Neural-network predictions for possibly hypothetical materials (not calculations):

## tetragonal ZrIr₂Cu in No. 123
ML-DFT (r2SCAN) results
plasma frequency: 4.75 eV

## orthorhombic MoMnNi₂N₄ in No. 25
ML-DFT (r2SCAN) results
plasma frequency: 2.19 eV